Machine-learning estimates (not calculations).

Calculations on CuRe on amorphous Al2O3 with ML-r2SCAN (remark: a learned potential made the glass) yield an unrelaxed Wad of 1.29 J m-2.
With ML-HSE06, we obtain for Li1 S2 Sb1 (No. 33) an optical permittivity ε_opt of 6.50.